A fitted model's guesses for known or invented materials

Calculations on GeS(100) [Pnma] covered by Al<sub>2</sub>O<sub>3</sub>(100) [C2/m] with ML-r2SCAN+rVV10 with HSE06 band edges yield a hole barrier from the film into the substrate of -2.8 eV.

With ML-r2SCAN+rVV10, we obtain for a NaLuS<sub>2</sub>(0001) [R-3m]/Y<sub>2</sub>SiO<sub>5</sub>(11-1) [C2/c] stack (remark: this method failed a lab check) a work of separation per unit area of 1.0 J/m^2.

With ML-r2SCAN, we obtain for the InSc<sub>3</sub>O (100) surface (No. 47) an E<sub>vac</sub> − E<sub>F</sub> of 3.1 eV.

With ML-r2SCAN, we obtain for Al<sub>5</sub>Tm<sub>3</sub>O<sub>12</sub> (No. 42) an optical dielectric constant calculated with r2SCAN of 3.4.

Calculations on Co<sub>6</sub>InPaGe<sub>2</sub>O<sub>17</sub> (No. 14) with ML-r2SCAN+U yield an estimated bandgap of 2.1 eV.

Calculations on Cs3KMn4Cr8O32 (C2/c) with ML-HSE06 yield an optical dielectric constant of 3.5.

With ML-r2SCAN, we obtain for non-crystalline SiYO<sub>x</sub> (Si:Y = 68:32) (remark: a learned potential made the glass) an energy of formation (E<sub>form</sub>) of -3.2 eV/atom.

With ML-r2SCAN+D3, we obtain for non-crystalline Ga–Ge–Sb–Se (9 at.% Ga, 28 at.% Ge, 24 at.% Sb and 39 at.% Se) (remark: a learned potential made the glass) an energy of formation (E<sub>form</sub>) of -0.1 eV/atom.

Calculations on Pnnm InS(101) on P42/mnm MgTa2O6(100) with ML-r2SCAN+rVV10 with HSE06 band edges yield a hole barrier from the film into the substrate of 2.9 eV.

Calculations on ZnNiZr<sub>4</sub> (No. 97) with ML-r2SCAN yield an intrinsic resistivity at 300 K of 117 μΩ-cm.

With ML-r2SCAN, we obtain for AlTiHf<sub>2</sub> (No. 123) a formation energy per atom of -0.2 eV/atom.

Calculations on Pu<sub>3</sub>UNa<sub>4</sub>S<sub>8</sub> (No. 166) with ML-r2SCAN+rVV10 yield a shear modulus G of 30 GPa.

Calculations on the Ni(Ir) alloy at 500 K with ML-r2SCAN yield a free energy change per solute atom on segregation from the bulk to grain boundaries of -0.2 eV.

Calculations on the Sr/β-Ga<sub>2</sub>O<sub>3</sub>(100) metal-semiconductor junction with ML-r2SCAN with HSE06 band edges (remark: this method failed a lab check) yield a Φ<sub>Bn</sub> of 0.0 eV.

With ML-HSE06 on a learned potential's paths, we obtain for Se migration by the vacancy mechanism in MgSe (F-43m) (charge: -2, path: the easiest) a migration energy of 1.3 eV.

With ML-HSE06, we obtain for NaLiNb2Se4 (P-3m1) an estimated bandgap of 1.0 eV.